| Crystal | Space group | Method | m_e* [mₑ] |
|---|---|---|---|
| Sn2(BF4)F3 | Pnma | ML-r2SCAN+rVV10 | 1.21 |